Rough figures, taken from calculations and perturbed at random

At the approximate r2SCAN level, Zr on interstitial sites carrying total charge +1 in AlAs (space group F-43m) (zinc-blende, unpaired electrons: 3) (remark: If the spin changes on the way, to 1 unpaired electrons, the barrier in r2SCAN could be as low as 1.82 eV) shows a migration enthalpy (in all three dimensions) of 2.35 eV.
At the approximate r2SCAN level, the +3 state of interstitially diffusing Ga in zinc-blende ZnS shows a migration barrier (in all three dimensions) of 2.22 eV.
According to approximate HSE06, the +1 state of Pd_int in wurtzite ZnO (unpaired electrons: 1) has an activation energy for migration (within the (0 0 1) plane) of 0.52 eV.
According to approximate HSE06, Fe on interstitial sites [+1] in α-quartz SiO2 (unpaired electrons: 3) has a hopping barrier for long-range diffusion (along [0 0 1]) of 0.63 eV.
According to approximate r2SCAN, migration of interstitial nickel in Si2N2O (space group Cmc21) (orthorhombic, charge 0) has a migration energy (along [0 0 1]) of 0.48 eV.
At the approximate r2SCAN level, Ca(i) [+2] in In2O3 (space group Ia-3) (bixbyite) shows a migration barrier (in all three dimensions) of 1.43 eV.
At the approximate HSE06 level, Ta_int in charge state +5 in ZrSiO4 (zircon-type) shows a rate-limiting migration barrier (along [0 0 1]) of 1.28 eV.
At the approximate r2SCAN level, the La_In-V_In pair [-3] in zinc-blende InP (remark: The r2SCAN search in 216 sites also met a path whose top is at only about 1.9 eV) shows a kinetic barrier to long-range diffusion (in all three dimensions) of 2.11 eV.
At the approximate HSE06 level, W migration by the interstitial mechanism in GaSb (space group F-43m) (zinc-blende, charge 0) (remark: At the highest saddle the closed shell isn't the lowest electronic state; If the spin changes on the way, to 2 unpaired electrons, the barrier in r2SCAN in the smaller cell could be as low as 1.24 eV; In r2SCAN, in the smaller cell, this record's own spin lies at only 1.50 eV at the highest saddle of the path with 2 unpaired electrons; If the spin changes on the way, to 4 unpaired electrons, the barrier in HSE06 could be as low as 1.10 eV) shows a migration barrier (in all three dimensions) of 1.6 eV.
According to approximate r2SCAN, Ru_int(+1) in YF3 (orthorhombic, unpaired electrons: 1) has a migration energy (along [0 1 0]) of 1.76 eV.
According to approximate r2SCAN, Sr migration by the vacancy mechanism in TiO2 (space group P42/mnm) (rutile, on Ti's site, paired with a vacancy of Ti, charge -6) (remark: The guest and the vacancy have formal charges of one sign, so they may repel, and be kept together only by the definition) has a rate-limiting migration barrier (in all three dimensions) of 2.45 eV.
At the approximate r2SCAN level, Cu on interstitial sites in the +1 charge state in Y2O3 (bixbyite) (remark: The test that the top is a first-order saddle didn't settle) shows a migration barrier (in all three dimensions) of 0.97 eV.
According to approximate r2SCAN, Ga migration by the vacancy mechanism in Nb (space group Im-3m) (bcc, on Nb's site, paired with a vacancy of Nb) has a long-range migration barrier (in all three dimensions) of 0.93 eV.
According to approximate r2SCAN, the Li_Mg–V_Mg complex carrying total charge -3 in MgO (rock-salt) (remark: The guest and the vacancy have formal charges of one sign, so they may repel, and be kept together only by the definition) has an energy barrier for diffusion (excluding formation) (in all three dimensions) of 1.76 eV.
At the approximate r2SCAN level, the +2 state of interstitial Sn atoms in bulk 2H-WSe2 (remark: r2SCAN's barrier changed by -0.26 eV from the smaller supercell to the larger, so it may not be converged in the cell's size) shows a long-range migration barrier (within the (0 0 1) plane) of 0.9 eV.
At the approximate HSE06 level, interstitial Be in the +2 charge state in YOF (rhombohedral) shows a long-range migration barrier (within the (0 0 1) plane) of 0.88 eV.